Estimates, from a fitted model

# ML-estimated elastic stiffness constant C11 [GPa]
Al₀.₉Ga₀.₁: 114
Hf₆Pt₄.₃Al₂.₇: 253
AgMgBr₃: 44.3
Sr₃Si₄: 86
LiIn₃GaAg₃Te₈: 48.4
EuTi0.82Nb0.18O3: 300
Ba3Gd4O9: 177
LiClO₃: 52